CoSe2 (P-1) / ML-r2SCAN+rVV10 / longitudinal sound velocity vL 3.80 km s⁻¹